Surrogate-model predictions for possibly hypothetical materials (not simulated directly).

Within ML-r2SCAN+rVV10, LaInO3(001) (Pnma)/ThIr5(11-21) (P6/mmm) (remark: this method failed a lab check) is found to have a work of separation of 2.76 J/m².
NiFe2O4(100) (Imma) [spinel (110)]/CaSO4(001) (Cmcm) was studied in ML-r2SCAN+rVV10 (remark: this method failed a lab check), where its work of separation equals 0.80 J/m².
Within ML-r2SCAN+rVV10, I-4 ZnGa2Se4(100) on Fm-3m Ag(110) (remark: this method failed a lab check) is found to have a work of separation of 1.00 J/m².
CaCO3(10-14) (R-3c)/Zn(0001) (P6_3/mmc) was studied in ML-r2SCAN+rVV10 (remark: this method failed a lab check), where its work of separation equals 0.52 J/m².
BN(0001) (P6_3/mmc)/BeSe(100) (F-43m) was studied in ML-r2SCAN+rVV10 (remark: this method failed a lab check), where its work of separation equals 0.35 J/m².
Within ML-r2SCAN+rVV10, NbAu2(10-11) (P6/mmm)/RuAl(110) (Pm-3m) (remark: this method failed a lab check) is found to have a work of separation of 4.00 J/m².
Within ML-r2SCAN+rVV10, ZnO(10-10) (P6_3mc)/Cu3Ge(001) (Pmmn) (remark: this method failed a lab check) is found to have a work of separation of 1.45 J/m².
I-42d MgSiAs2(101) on F-43m ScAs(110) was studied in ML-r2SCAN+rVV10 (remark: this method failed a lab check), where its work of separation equals 1.12 J/m².
Nb5Se4(110) (I4/m)/ZnGa2Te4(100) (I-4) was studied in ML-r2SCAN+rVV10 (remark: this method failed a lab check), where its work of separation equals 0.48 J/m².
F-43m YNiSb(110) on R-3m Sr3V2O8(0001) was studied in ML-r2SCAN+rVV10 (remark: this method failed a lab check), where its work of separation equals 1.00 J/m².
TiAlN2(001) (P4/mmm) [rock salt (100)]/Sr(0001) (P6_3/mmc) was studied in ML-r2SCAN+rVV10 (remark: this method failed a lab check), where its work of separation equals 1.04 J/m².
Within ML-r2SCAN+rVV10, Pm-3m VRh3(110) on Cmcm Ta3N5(110) (remark: this method failed a lab check) is found to have a work of separation of 3.15 J/m².